# Approximate values from a learned model for known or invented materials

Q: What does ML-r2SCAN+rVV10 with HSE06 band edges give for a P-3m1 HfS2(0001)/F-43m SiGe(110) stack?
A: The valence offset (film less substrate) is -1.2 eV.